Surrogate-model predictions

Formula, Theory, Remark, Interfacial work of separation [J/m^2]
TbHg (111) [Pm3̄m] grown on CaGe₂O₅ (010) [P1̄], ML-r2SCAN+rVV10, this method failed a lab check: work of separation, 2.45
Fe(110) on VB(101) (CrB structure), ML-r2SCAN+rVV10, "this method has passed no lab check, and failed one on pairs that react", 4.9
ThN (100) [Fm3̄m] grown on Cr₅B₃ (001) [I4/mcm], ML-r2SCAN+rVV10, -, 3.67
SrNbO₃ (010) [Pnma] grown on TlBiS₂ (011̄2) [R3̄m], ML-r2SCAN+rVV10, this method failed a lab check: work of separation, 1.17
Cmcm NbB(010) on P42/mnm MgF2(101), ML-r2SCAN+rVV10, this method failed a lab check: work of separation, 0.92
Pb (110) [Fm3̄m] grown on ZrO₂ (001) [P4₂/nmc], ML-r2SCAN+rVV10, this method failed a lab check: work of separation, 0.46
Fm-3m Pd(100) on Fd-3m Ge(111), ML-r2SCAN+rVV10, this method failed a lab check: work of separation, 3.25
C2/m NbTe2(20-1) on Pa-3 SrN2O6(111), ML-r2SCAN+rVV10, this method failed a lab check: work of separation, 0.23